The following values are all machine-learning estimates of the named functional's results, rather than calculations or measurements. Some random noise has been added.

We consider the Se_Ge substitutional defect in the first coordination shell of the C_Ge substitutional defect in SiGe (remark: all defects neutral), for which the surrogate HSE06 defect-pair binding energy is 0.57 eV.
For a defect pair in SiGe (F-43m) with an extra Sc atom between lattice sites next to Y occupying one Si site, the neutral-state binding energy at the surrogate HSE06 level of theory is 2.6 eV.
The interstitial binding energy (relative to the existing neutral cluster and a distant neutral interstitial, positive if bound) obtained with surrogate HSE06 for the vacancy-dopant cluster Sb4V in Si (Fd-3m) with an extra C atom between lattice sites attached is 1.1 eV.
Note on Al at an interstitial site attached to a vacancy whose nearest neighbours include one Ge in Si: incremental binding energy (separate cluster and interstitial minus the combined complex, all neutral) with surrogate HSE06 is about 6.2 eV.
The pairwise binding energy for the Br_Ge substitutional defect as a nearest neighbour of interstitial C in germanium (remark: all defects neutral), according to surrogate HSE06, is 1.7 eV.
Based on surrogate HSE06, the complex binding energy (sum of the two neutral formation energies minus that of the neutral pair) for the first-neighbour pair formed by one Al atom in place of a host Si atom and substitutional Ba on the Si site in SiGe, ordered as zinc blende (the real alloy is random) is estimated at 0.42 eV.
Going by surrogate HSE06, the pairwise binding energy for the 1NN complex of the Cl_i defect with the Ta_Ge substitutional defect in Ge (remark: all defects neutral) should be 1.4 eV.
